# A fitted model's guesses

crystal & symmetry & case & method & E$_{vac}$ − E$_F$ [eV] \\
\hline
SrTh2H6 & P4/nmm & (001) surface & ML-r²SCAN & 2.05 \\